ML-vdW-DF-cx predicts that V₃Zn₃C (space group Fd3̄m) has a predicted energy band gap of 0.00 eV.
ML-MS2 gives Pd₅Ni₃ (space group Pbam) a predicted energy band gap of 0.00 eV.
ML-r2SCAN predicts that Y₉Zr₃Bi₂S₂O₁₉ (space group R3) has a predicted energy band gap of 0.07 eV.
ML-r²SCAN+rVV10 predicts that Li·NH3 (space group Aem2) has a predicted energy band gap of 3.25 eV.
ML-r2SCAN gives MgZn2F6 (space group P2/c) a predicted energy band gap of 5.11 eV.
ML-r2SCAN gives NaZn₁₃ (space group Fm3̄c) a predicted energy band gap of 0.00 eV.
ML-r²SCAN+rVV10 gives PtZr₂Se₆ (space group P6₃mc) a predicted energy band gap of 0.45 eV.
ML-r2SCAN predicts that ordered PrI₀.₅Br₀.₅O (space group R3̄m) (remark: 4f levels left out) has a predicted energy band gap of 3.50 eV.
ML-r²SCAN+rVV10 predicts that RbNaTcCl₆ (space group P3̄1c) has a predicted energy band gap of 2.16 eV.
ML-r2SCAN gives Gd₂Cr₃O₁₂ (space group Fddd) a predicted energy band gap of 2.36 eV.
ML-rev-vdW-DF2 predicts that Ba₂OIF (space group Cmme) has a predicted energy band gap of 3.09 eV.
ML-r2SCAN gives RhTi₄S₈ (space group Ibam) a predicted energy band gap of 0.00 eV.
ML-r²SCAN+rVV10 predicts that Tl₂IF (space group Pnma) has a predicted energy band gap of 2.53 eV.
ML-r2SCAN gives Ta9InAs2 (space group P4/mmm) a predicted energy band gap of 0.00 eV.
ML-r2SCAN gives HfMg6Zr2Ni9 (space group P-3m1) a predicted energy band gap of 0.00 eV.
ML-r2SCAN gives AlSi₂₃C₂₃N (space group Cm) a predicted energy band gap of 2.32 eV.